Estimates, from a fitted model

compound | ML-estimated band gap energy [electron volts]
KSrH3 | 4.71
Si0.84Sn0.16 | 0.79
LaErSe3 | 1.55
SiAgTe2 | 1.47
CuB2Se4 | 1.76
Be2Pb3I4Cl6 | 3.39
Lu2MgO4 (space group Fd-3m) | 5.79
Sm2Mn(SeO)2 | 1.82
RbPbCl1.5Br1.5 | 2.82
Cs0.99Na0.01BiTe3O8 | 3.21
CeMg3AgTe4Se | 1.46
Ca0.1Mg0.9O (space group Fm-3m) | 7.36
Gd6Sn2S13 | 1.75
Ba6Al2Se10 | 2.67
Lu3CuO5 | 3.78
Ni3GeO3 | 2.28
Dy3TbTiSe4O4 | 0.33
Li2.4Na0.6SbS3 | 2.53
Sb1.4Ga0.6Te3 | 0.40
CeZn2InAgS6 | 2.12
Ag2W3Se4 (space group P-1) | 0.68
CsSm0.8Ce0.2S2 | 2.59
Ge0.9Si0.1Bi2O5 | 3.40
CsGdMgSe3 | 3.21